Estimates, from a fitted model

Columns: ML-estimated band gap [electron-volts]; ML-estimated Debye θ [kelvins]; ML-estimated bulk modulus B [GPa]; ML-estimated highest phonon frequency [THz]
Sb2ClIO2: 2.5 180 25.9 17.2
Sr7.8469Ba0.1601Ge2.043Bi7.949Se24: 0.71 190 40.5 6.51
LaZnTeO: 2.3 230 61 13.2
O7Ru1.92Nb0.08Yb2: 0.8 450 206 20.9
NaMgAsO4: 5.4 500 72 27.3
BaPr2CoSe5 (space group I4/mcm, tetragonal): 1.1 220 54 7.43
LiLaSi2GeO8: 6.3 510 100 32.0
Sc(AgSe)3: 0.9 190 58 7.26
NdSeS2: 1.6 240 53 11.4
K3Li2AlSe4 (space group P21/m): 3.4 230 25.1 13.6
CoHfO3: 3.1 450 182 20.7
Sr3FeClS4: 1.6 270 47.8 11.5
TiS1.5O0.5: 0.8 360 54 17.0
Mo0.9W0.1Te2: 0.8 200 37.7 8.73
Ba3Er2P4S14.4Te1.6 (space group Pbcn, orthorhombic): 2.7 230 32.9 17.4
Al5Zn4AgS12: 3.5 340 60 14.9
Ba2NdTaO6: 4.4 360 139 23.9
NaSbAs2Se6: 1.4 170 22.8 8.41
Sr4As2Br3 (space group Pa-3, cubic): 1.9 220 31.9 5.80
BaNdCu3S4: 1.9 290 64 10.4
In0.74Ga1.26HgSe4: 1.8 190 37.6 7.79
Sc0.1Y1.9CdS4: 2.5 260 73 10.3
ZnHg2Se3: 0.55 170 56 6.51
Na3In3Ge7Se20: 2.2 190 25.6 9.64
Sr2CuIr2O7: 0.25 340 160 20.8
ZnSiSb2: 1.2 280 59 10.6
LaSe0.1S1.9: 2.4 300 71 11.2
CrSnSbS4: 1.0 250 44.8 10.7
Cs2Zn0.7Ba0.3Bi2S5 (space group Pnma): 1.6 170 24.3 10.1
InAg1.75Sb5.75Se7.7S3.3: 1.2 180 31.7 8.37
LaNdO3: 5.1 380 132 16.7
Al2V2Hg2H6O13: 3.1 340 56 72.5